Within ML-r2SCAN+rVV10 with HSE06 band edges, bixbyite Tm$_2$O$_3$ (110)/rhombohedral MgPdF$_6$ (0001) (remark: 4f levels left out) is found to have a valence-band edge of the film above that of the substrate of 2.52 eV.
chalcopyrite CuAlTe$_2$ (103)/rhombohedral NiBr$_2$ (0001), coincidence cell 2 was studied in ML-r2SCAN+rVV10 with HSE06 band edges, where its valence-band edge of the film above that of the substrate equals 1.59 eV.
Cc Cu2SiS3(010) on R-3m RbPrSe2(0001) was studied in ML-r2SCAN+rVV10 with HSE06 band edges (remark: 4f levels left out), where its valence-band edge of the film above that of the substrate equals -1.72 eV.
Within ML-r2SCAN+rVV10 with HSE06 band edges, tetragonal KGa$_3$ (110)/trigonal Mg$_3$Sb$_2$ (10$\bar{1}$1) is found to have a valence-band edge of the film above that of the substrate of 0.25 eV.
Within ML-r2SCAN+rVV10 with HSE06 band edges, I41/amd ThCl4(100) on I-4 ZnGa2Se4(001), fit 2 is found to have a valence-band edge of the film above that of the substrate of -2.76 eV.
tetragonal Si$_3$Ge (110) [diamond structure (100)]/tetragonal AgYTe$_2$ (100) was studied in ML-r2SCAN+rVV10 with HSE06 band edges, where its valence-band edge of the film above that of the substrate equals 0.20 eV.
Within ML-r2SCAN+rVV10 with HSE06 band edges, cubic KCl (100)/rhombohedral Bi$_2$Se$_3$ (0001) is found to have a valence-band edge of the film above that of the substrate of -1.51 eV.
B1 MgO (100)/orthorhombic AlTaO$_4$ (010) was studied in ML-r2SCAN+rVV10 with HSE06 band edges, where its valence-band edge of the film above that of the substrate equals 0.06 eV.